# A fitted model's guesses (not calculations)

Q: What does ML-r2SCAN+rVV10 give for orthorhombic Cl2ErLaO2 (C222_1) (300 K)?
A: The isotopically pure lattice thermal conductivity is 3.3 W/(m K).

Task: estimate the ML-r²SCAN result for rhombohedral B15CaGd2K7O30 (R32).
Answer: directionally averaged lattice thermal conductivity κ_l at 300 K for a monoisotopic composition (Peierls–Boltzmann equation, r2SCAN) 0.90 W/(m K)

Q: What does ML-r²SCAN give for monoclinic C13H23BN2 (P2_1) (300 K)?
A: The isotopically pure lattice thermal conductivity is 1.22 W/(m K).

Q: What does ML-r²SCAN give for Mg2SeS (P3m1) (at 300 K)?
A: The isotopically pure lattice thermal conductivity is 20.4 W/(m K).

Task: estimate the ML-r²SCAN result for Zn2As3Y (P21).
Answer: directionally averaged lattice thermal conductivity κ_l at 300 K for a monoisotopic composition (Peierls–Boltzmann equation, r2SCAN) 2.47 W/(m K)

Q: What does ML-r²SCAN give for trigonal BaMgO8Si2Sr2 (P-3m1) (300 K)?
A: The isotopically pure lattice thermal conductivity is 2.65 W/(m K).

Task: estimate the ML-r²SCAN result for monoclinic Mg2MoO7Se (P2_1).
Answer: directionally averaged lattice thermal conductivity κ_l at 300 K for a monoisotopic composition (Peierls–Boltzmann equation, r2SCAN) 1.97 W/(m K)

Task: estimate the ML-r²SCAN result for hexagonal Ac6BaS12Sr2 (P-6) (300 K).
Answer: isotopically pure lattice thermal conductivity 1.43 W/(m K)

Q: What does ML-r²SCAN give for orthorhombic H2SiCO (Pnma) (300 K)?
A: The isotopically pure lattice thermal conductivity is 12.6 W/(m K).

Q: What does ML-r²SCAN give for hexagonal O4PTl3 (P6_3) (300 K)?
A: The isotopically pure lattice thermal conductivity is 0.60 W/(m K).

Task: estimate the ML-r2SCAN+rVV10 result for CsTbBeSe3 (R3m).
Answer: directionally averaged lattice thermal conductivity κ_l at 300 K for a monoisotopic composition (Peierls–Boltzmann equation, r2SCAN) 1.86 W/(m K)

Task: estimate the ML-r²SCAN result for trigonal MgP2SrZn (P3m1) (temperature: 300).
Answer: directionally averaged lattice thermal conductivity κ_l at 300 K for a monoisotopic composition (Peierls–Boltzmann equation, r2SCAN) 4.6 W/(m K)

Task: estimate the ML-r²SCAN result for SrGa10O16 (P1).
Answer: directionally averaged lattice thermal conductivity κ_l at 300 K for a monoisotopic composition (Peierls–Boltzmann equation, r2SCAN) 2.68 W/(m K)

Task: estimate the ML-r2SCAN+rVV10 result for monoclinic Br3In (C2/m) (300 K).
Answer: isotopically pure lattice thermal conductivity 1.43 W/(m K)

Q: What does ML-r²SCAN give for tetragonal MgP2Sn (P4_12_12) (temperature: 300)?
A: The directionally averaged lattice thermal conductivity κ_l at 300 K for a monoisotopic composition (Peierls–Boltzmann equation, r2SCAN) is 12.8 W/(m K).

Task: estimate the ML-r2SCAN+rVV10 result for ZnIn2SiAs4 (Cc).
Answer: directionally averaged lattice thermal conductivity κ_l at 300 K for a monoisotopic composition (Peierls–Boltzmann equation, r2SCAN) 11.7 W/(m K)